Within ML-r2SCAN meta-GGA, triclinic La₈PbBe₇Te₈O₄₈ (P1, No. 1) is found to have a net moment of 0.00 μB/atom.
Within ML-r2SCAN meta-GGA, triclinic Ru₂Pd₆IrNdBa₆O₁₂ (P1, No. 1) is found to have a lowest plasmon of 8 eV.